ML estimates for known or invented materials (not simulated directly):

[ML-DFT (r2SCAN)] AlUMg3Li4S9 (P1): static permittivity = 12.2
[ML-r2SCAN with HSE06 band edges] RhSbAs (P21/c), S on As's site, in the growth that favours it most (remark: further charges may be stable): formation energy with Fermi level in mid gap = 0.43 eV
[ML-r2SCAN+rVV10] Bi4InLa6Te6Se (Cmcm), (011)-oriented surface: surface energy = 0.68 J/m²
[ML-r2SCAN+rVV10] MgCs2Te2 (P-4m2), (113)-oriented surface: ionization potential = 3.65 eV